{"compound": "Ac2Cu2Sn4Se7S2", "space_group": "P3m1", "method": "ML-HSE06", "ion-clamped dielectric constant": 11.2}